Estimates from a network trained on simulations (not calculations)

We ran ML-r²SCAN+rVV10 on 2L-TaPtTe5 (remark: this method failed a lab check) and found that its work of separation is 0.348 J/m².

When 2L-Ti3S2 is calculated with ML-r²SCAN+rVV10 (remark: this method failed a lab check), the work of separation is 0.460 J/m².